Sr8AgSn2 [C2/m] / ML-r2SCAN, quasi-harmonic to first order / r2SCAN-calculated average linear thermal expansivity at T = 300 K 18.4 ×10⁻⁶ K⁻¹
Ba2BiTb3O8(101) slab [P4/mmm], from the bulk band edges / ML-r2SCAN+U (remark: 4f levels left out) / ionization potential 3.99 eV
monolayer WSi2N4 on a TaC (100) electrode / ML-r2SCAN+rVV10 / rigid work of separation 0.44 J m⁻²
Na2CuN2O7(010) slab [Pca21], from the bulk band edges / ML-HSE / ionization potential 7.53 eV
hafnium aluminum magnesium oxide glass (Hf0.37Al0.33Mg0.3O1.535) / ML-r2SCAN+rVV10 (remark: a learned potential made the glass) / volumetric mass density 6.07 g/cm³
Hg0.1875Zn0.8125Se–In0.75Ga0.25P heterointerface on a (001) GaAs0.375P0.625 substrate / ML-HSE06 + spin-orbit coupling (remark: this method failed a lab check) / electron barrier from Hg0.1875Zn0.8125Se into In0.75Ga0.25P 0.19 eV
Ti2B2SO10 [P21] / ML-HSE / predicted electronic band gap 4.30 eV
AgZn/Ge (111) / ML-r2SCAN with HSE06 band edges (remark: this method failed a lab check) / n-type Schottky barrier height 0.68 eV
Rh2Te3 [R-3m], (0001) surface / ML-r²SCAN / surface energy 0.13 J m⁻²
P63/mmc WSe2(0001) on Pm-3m SrZrO3(100) / ML-r2SCAN+rVV10 with HSE06 band edges / hole barrier from WSe2 into SrZrO3 0.94 eV
Ba14Hf4B14O43 [R3m] / ML-r²SCAN (remark: without LO-TO splitting) / top zone-centre optical mode 1328 1/cm
ZnGa4As4S [Imm2] / ML-r²SCAN (remark: without LO-TO splitting) / top zone-centre optical mode 329 1/cm
H24Pb7C16I [Pc] / ML-r2SCAN+rVV10 / electron effective mass 0.62 m₀
Ca4CuZn3 [Amm2] / ML-r2SCAN+rVV10 / E_f -0.18 eV per atom
Al (001)/In2O3 (11−20) (corundum structure) interface / ML-r2SCAN+rVV10 with HSE06 band edges / n-type Schottky barrier height -0.74 eV
film of hexagonal SrPd5 (10-10) on tetragonal InBi (001) / ML-r2SCAN+rVV10 (remark: this method failed a lab check) / ideal work of separation (W_sep) 2.37 J m⁻²
NaAsO3NH3 [P63], missing sodium atom / ML-DD-RSH-CAM (remark: further charges may be stable) / (0/-) charge transition level above the VBM 2.81 eV
C15 ScNi2 (111)/rock-salt MgO (100) / ML-r2SCAN+rVV10 with HSE06 band edges (remark: this method failed a lab check) / n-type Schottky barrier height 2.17 eV
TiO(CO3) [R-3], (10-14) facet, from the bulk band edges / ML-r²SCAN / ionization potential 8.11 eV
TaMo2(10-11) slab [P63/mmc] / ML-r²SCAN / workfunction 4.09 eV
K2La2Ti3O10 [I4mm] / ML-r²SCAN / electron effective mass 0.70 m₀
C14H19NO2 [P21] / ML-r2SCAN+rVV10 / electron effective mass 6.7 m₀
Pb (111)/BaO (110) (rock salt type) interface / ML-r2SCAN+rVV10 (remark: this method failed a lab check) / separation work 0.84 J m⁻²
Te3Se3 [R3], bromine dopant on a tellurium site / an ML model of the study of a defect (r2SCAN+rVV10, against HSE06's band edges) (remark: further charges may be stable) / energy of formation of the defect with the Fermi energy at the gap centre, in the growth limit that favours it 1.13 eV
Ni5Pt6Sb [Immm] / ML-r²SCAN / bulk elastic modulus 215 GPa
La in Ni at 550 K / ML-r²SCAN / free energy of solute segregation to grain boundaries -2.20 eV
ScFeSi [I4/mmm], Fe–Sc exchange defect, charge: 0 / ML-r²SCAN / ΔE for site exchange of a nearby atom pair 2.52 eV
Tc4CuZn3 [P4/mmm] / ML-r²SCAN / modulus of rigidity (G) 73 GPa
C10H14I2ClSe [P-1] / ML-r2SCAN+rVV10 / hole eff. mass 3.9 m₀
interface between Mn3Nb and amorphous HfSiO4 / ML-r²SCAN (remark: a learned potential made the glass; this method failed a lab check) / metal gate effective work function 4.16 eV
F-43m BAs(110) on P4/nmm SnO(001) / ML-r2SCAN+rVV10 with HSE06 band edges / hole barrier from BAs into SnO 0.06 eV
CH8N4O4Ru [P-1] / ML-r2SCAN+rVV10 / electron effective mass 11.0 m₀